These calculated values have been blurred a little, so none is exact

{"formula": "hexagonal La2O3", "sg": "P-3m1", "case": "O vacancy with Y on the La sublattice as its nearest neighbour", "xc": "approximate HSE06", "+2/+1 ionization level above the VBM [eV]": 3.9}
{"formula": "4H-SiC", "case": "substitutional Mg on the Si sublattice next to a F_i interstitial", "xc": "approximate HSE06", "position of the +1/0 level above the VBM [eV]": 0.48}
{"formula": "HfZrO4", "sg": "Pc", "case": "nearest-neighbour pair of Sr at a site normally held by Hf and substitutional Mg on the Hf site, an ordered alloy", "xc": "approximate HSE06", "remark": "the host may rearrange around Mg_Hf–Sr_Hf(+1); the host may rearrange around Mg_Hf(+1); a lower state of Mg_Hf(+1) may be missing", "binding energy (attraction positive) for Mg_Hf(+1) + Sr_Hf(0) → Mg_Hf–Sr_Hf(+1) [eV]": 0.8}
{"formula": "rhombohedral LaAlO3", "case": "vacancy on the Al site next to an O vacancy", "xc": "approximate HSE06", "-1/-2 level below the conduction band minimum [eV]": 1.27}